Output of a DFT surrogate for possibly hypothetical materials (not first-principles results):

According to ML-DD-RSH-CAM, P on N's site in Ga27As26N (space group P1) (remark: further charges may be stable) has a (+1/0) donor level below the conduction band of 1.24 eV.